ML estimates for known or invented materials

1. NaGdI4 (P2/m): ML-r²SCAN+rVV10 shifted to the HSE06 gap direct optical absorption onset E_onset at 1 μm⁻¹ 3.53 eV
2. RbMoO3Cl (P21/m): ML-r²SCAN shifted to the HSE06 gap+SOC direct optical absorption onset E_onset at 1 μm⁻¹ 4.15 eV
3. FrTl2AlF6 (R-3m): ML-r²SCAN shifted to the HSE06 gap direct optical absorption onset E_onset at 1 μm⁻¹ 5.78 eV
4. Sr2VTaO6 (P-1): ML-r²SCAN+U shifted to the HSE06 gap direct optical absorption onset E_onset at 1 μm⁻¹ 3.46 eV
5. CdMn2O2BrCl (P4mm): ML-r²SCAN+rVV10 shifted to the HSE06 gap direct optical absorption onset E_onset at 1 μm⁻¹ 3.46 eV
6. SrAuCuSe2 (C2/m): ML-r²SCAN shifted to the HSE06 gap direct optical absorption onset E_onset at 1 μm⁻¹ 1.26 eV
7. Ca8Ce7Ti2O26 (Pmna): ML-r²SCAN shifted to the HSE06 gap direct optical absorption onset E_onset at 1 μm⁻¹ 3.96 eV
8. RbCrO3Br (P2_1/m): ML-r²SCAN shifted to the HSE06 gap+SOC direct optical absorption onset E_onset at 1 μm⁻¹ 3.35 eV
9. BiHf2F11 (I4/mcm): ML-r²SCAN shifted to the HSE06 gap direct optical absorption onset E_onset at 1 μm⁻¹ 7.31 eV
10. Ge24H48N2O2 (P-1): ML-r²SCAN+rVV10 shifted to the HSE06 gap direct optical absorption onset E_onset at 1 μm⁻¹ 3.22 eV
11. CsRb(NH2)2 (Pm): ML-r²SCAN+rVV10 shifted to the HSE06 gap direct optical absorption onset E_onset at 1 μm⁻¹ 3.54 eV
12. Si4Au4SI3N4 (C2/c): ML-r²SCAN+rVV10 shifted to the HSE06 gap direct optical absorption onset E_onset at 1 μm⁻¹ 1.98 eV
13. BaNbSi2O7 (C2): ML-r²SCAN shifted to the HSE06 gap direct optical absorption onset E_onset at 1 μm⁻¹ 2.31 eV
14. K2LiAt4 (Pbam): ML-r²SCAN+U+rVV10 shifted to the HSE06 gap direct optical absorption onset E_onset at 1 μm⁻¹ 1.54 eV
15. HgSiTeO6 (P312): ML-r²SCAN shifted to the HSE06 gap direct optical absorption onset E_onset at 1 μm⁻¹ 3.68 eV
16. AcS3 (P31m): ML-r²SCAN+rVV10 shifted to the HSE06 gap direct optical absorption onset E_onset at 1 μm⁻¹ 2.99 eV
17. SnTaNbO6 (Cc): ML-r²SCAN shifted to the HSE06 gap direct optical absorption onset E_onset at 1 μm⁻¹ 3.27 eV
18. BaNiGe2Se3O3 (Pna21): ML-r²SCAN+U shifted to the HSE06 gap direct optical absorption onset E_onset at 1 μm⁻¹ 3.04 eV
19. Ca3Mn2O5 (P-1): ML-r²SCAN+U shifted to the HSE06 gap direct optical absorption onset E_onset at 1 μm⁻¹ 4.30 eV
20. Ta3VH28C24O12 (Cmce): ML-r²SCAN+rVV10 shifted to the HSE06 gap direct optical absorption onset E_onset at 1 μm⁻¹ 3.24 eV
21. Rb3PbSr2F9 (P21212): ML-r²SCAN shifted to the HSE06 gap direct optical absorption onset E_onset at 1 μm⁻¹ 6.47 eV
22. FrCoF3 (C2/m): ML-r²SCAN+U shifted to the HSE06 gap direct optical absorption onset E_onset at 1 μm⁻¹ 5.60 eV
23. K2Ra3Li4P3H3 (Cmcm): ML-r²SCAN shifted to the HSE06 gap direct optical absorption onset E_onset at 1 μm⁻¹ 2.30 eV
24. Bi14MoO24 (I4/m): ML-r²SCAN shifted to the HSE06 gap direct optical absorption onset E_onset at 1 μm⁻¹ 3.20 eV
25. RbBa2BiF8 (I-4m2): ML-r²SCAN shifted to the HSE06 gap direct optical absorption onset E_onset at 1 μm⁻¹ 6.77 eV
26. Bi2VRhO6 (R3): ML-r²SCAN shifted to the HSE06 gap direct optical absorption onset E_onset at 1 μm⁻¹ 2.26 eV
27. TlFe3Be3O12 (P1): ML-r²SCAN+U shifted to the HSE06 gap direct optical absorption onset E_onset at 1 μm⁻¹ 1.86 eV
28. Be2MnSN4 (I-42m): ML-r²SCAN shifted to the HSE06 gap direct optical absorption onset E_onset at 1 μm⁻¹ 2.46 eV
29. La6H8Na2O11Se2 (P-1): ML-r²SCAN+rVV10 shifted to the HSE06 gap direct optical absorption onset E_onset at 1 μm⁻¹ 4.08 eV
30. Ge11H18BNO5 (P21): ML-r²SCAN+rVV10 shifted to the HSE06 gap direct optical absorption onset E_onset at 1 μm⁻¹ 3.62 eV
31. CsBiP2S6 (P21): ML-r²SCAN shifted to the HSE06 gap+SOC direct optical absorption onset E_onset at 1 μm⁻¹ 2.58 eV
32. NaLiSnBr3Cl3 (P4mm): ML-r²SCAN shifted to the HSE06 gap direct optical absorption onset E_onset at 1 μm⁻¹ 3.09 eV